Crystal  Functional  Remark  Work of separation [J/m²]
HfN (100) deposited on CdTe (111)B, lattice match 2  ML-r2SCAN+rVV10  this method failed a lab check  1.3